Approximate values: calculated results with some random noise added.

The value we adopt for the approximate r²SCAN most negative segregation energy of H-doped Ir at 550 K is about -0.87 eV.
The short answer is that the approximate r²SCAN most negative segregation energy for Zr-doped Ag at 700 K is about -0.1 eV.
In the case of P-doped Rh at 800 K, the most negative segregation energy from approximate r²SCAN is -1.7 eV.
The approximate r²SCAN number for the most negative segregation energy of Cd-doped Au at 850 K is -0.29 eV.
With exchange and correlation described by approximate r²SCAN, the most negative segregation energy for Sb-doped W at 400 K is -2.0 eV.
Q: What is the approximate r²SCAN most negative segregation energy for Au-doped Ni at 400 K? A: -1.14 eV.
Property: most negative segregation energy; system: Ba-doped Ir at 750 K; approximate r²SCAN value: about -3.88 eV.
Using approximate r²SCAN, we find that the most negative segregation energy for Si in W at 900 K is about -2.39 eV.
For the most negative segregation energy for Na-doped Au at 400 K, the approximate r²SCAN value is about -0.32 eV.
